Within ML-DFT-r2SCAN, NiRu3Sb8 (I422, No. 97) is found to have a real part of the dielectric function at 633 nm of 17.5. Within ML-DFT-r2SCAN, La6CoPt2 (P21/c) is found to have a resistivity scaling figure of merit ρλ for the best axis of 26.2 ×10⁻¹⁶ Ω m².